Surrogate-model predictions for known or invented materials:

ML-r2SCAN+rVV10 predicts that the In2 Se3 Tl2(112) surface in P21/c, monoclinic has a surface energy of 0.42 J/m^2.